Estimated by a model fitted to DFT

Formula & Functional & Remark & Ideal work of separation (W_sep) [J/m2] \\
\hline
Mo(100) [Im-3m]/Ir3Ge7(100) [Im-3m] stack & ML-predicted r2SCAN+rVV10 & - & 4.13 \\
BaSnF6(10-10) [R-3]/Rh2O3(100) [Pbcn] stack & ML-predicted r2SCAN+rVV10 & - & 1.09 \\
ZnSnSb2(100) [I-42d]/YF3(010) [Pnma] stack & ML-predicted r2SCAN+rVV10 & - & 0.19 \\
TaN(10-10) [P-62m]/SnSe(100) [Pnma] stack & ML-predicted r2SCAN+rVV10 & this method failed a lab check: work of separation & 1.82 \\
VB2(10-12) [P6/mmm]/CdZnTe2(100) [P-4m2] [zincblende (110)] stack & ML-predicted r2SCAN+rVV10 & this method failed a lab check: work of separation & 1.57 \\
TiGe2(111) [Fddd]/MoP2(021) [Cmc2_1] stack & ML-predicted r2SCAN+rVV10 & - & 2.2 \\
Mo2N(101) [I4_1/amd]/LaMg2(100) [Fd-3m] stack & ML-predicted r2SCAN+rVV10 & - & 3.36 \\
LaMg(100) [Pm-3m]/HfW2(111) [Fd-3m] stack & ML-predicted r2SCAN+rVV10 & - & 3.03 \\
Ni2Si(100) [Pnma]/CdF2(110) [Fm-3m] stack & ML-predicted r2SCAN+rVV10 & this method failed a lab check: work of separation & 1.25 \\
I4/mmm TiH2(101) on I4/mcm Zr2Ni(110) & ML-predicted r2SCAN+rVV10 & - & 2.65 \\
Cmcm VB(010) on Cmce Ba2PdF6(100) & ML-predicted r2SCAN+rVV10 & this method failed a lab check: work of separation & 1.75 \\
TaB2(10-12) [P6/mmm]/Ca2PI(10-14) [R-3m] stack & ML-predicted r2SCAN+rVV10 & this method failed a lab check: work of separation & 1.59 \\
ZrTe3(001) [P2_1/m]/RbErS2(10-14) [R-3m] stack & ML-predicted r2SCAN+rVV10 & this method failed a lab check: work of separation & 0.37 \\
GeAsSe(001) [Pnna]/Cu2ZnGeS4(001) [I-42m] stack & ML-predicted r2SCAN+rVV10 & - & 0.46 \\
Mg(0001) [P6_3/mmc]/Ta4N5(100) [I4/m] stack & ML-predicted r2SCAN+rVV10 & - & 1.96 \\
Fm-3m VN(100) on Fd-3m LiZn(110) & ML-predicted r2SCAN+rVV10 & - & 1.54 \\
YIr2(110) [Fd-3m]/Sn(101) [I4_1/amd] stack & ML-predicted r2SCAN+rVV10 & - & 3.28 \\
R-3m Bi3Se4(0001) on I4/mmm MoSi2(001) & ML-predicted r2SCAN+rVV10 & - & 0.97 \\
WC(10-10) [P-6m2]/AuSn(10-10) [P6_3/mmc] stack & ML-predicted r2SCAN+rVV10 & - & 1.64 \\
I4/mcm Ta2Ni(110) on P63/mmc AuSn(10-10) & ML-predicted r2SCAN+rVV10 & - & 3.54 \\
TiSi2(010) [Cmcm]/Ti2Se(100) [Pnnm] stack & ML-predicted r2SCAN+rVV10 & - & 3.73 \\
YPd3(111) [Pm-3m]/Cs2O(0001) [R-3m] stack & ML-predicted r2SCAN+rVV10 & this method failed a lab check: work of separation & 0.59 \\
P4/nmm TaMoN(001) on I4/mmm ZrAl3(001) & ML-predicted r2SCAN+rVV10 & - & 2.02 \\
Nb2GaC(10-10) [P6_3/mmc]/TmIn3(100) [Pm-3m] stack & ML-predicted r2SCAN+rVV10 & - & 1.97 \\
P63/mmc NbSe2(0001) on I4122 CdAs2(100) & ML-predicted r2SCAN+rVV10 & this method failed a lab check: work of separation & 0.68 \\
Ir(100) [Fm-3m]/CdSe(10-10) [P6_3mc] stack & ML-predicted r2SCAN+rVV10 & this method failed a lab check: work of separation & 1.98 \\
Im-3m Mo(100) on Pmn21 WTe2(001) & ML-predicted r2SCAN+rVV10 & - & 1.87 \\
Ir2P(100) [Fm-3m]/YCo5(10-10) [P6/mmm] stack & ML-predicted r2SCAN+rVV10 & - & 4.9 \\
P-6m2 WN(10-10) on Pbam Ru5Si3(010) & ML-predicted r2SCAN+rVV10 & - & 1.92 \\
Ba2PbO4(112) [I4/mmm]/AgCu2PS4(010) [Pmn2_1] stack & ML-predicted r2SCAN+rVV10 & - & 0.74 \\
P63/mmc Mg(0001) on I4/m Ga2Te5(101) & ML-predicted r2SCAN+rVV10 & this method failed a lab check: work of separation & 0.93 \\
Ta2Ni(110) [I4/mcm]/Pb2ZrTiO6(110) [I4mm] [perovskite (100)] stack & ML-predicted r2SCAN+rVV10 & this method failed a lab check: work of separation & 3.25 \\